# Surrogate-model predictions for known or invented materials (not first-principles results)

[ML-DFT-r2SCAN] tetragonal BaFe3S5 (space group #82): shear modulus = 16.4 GPa
[ML-DFT-r2SCAN] rhombohedral Sc4Al10Fe6Co3Pt2 (space group #166): shear modulus = 76 GPa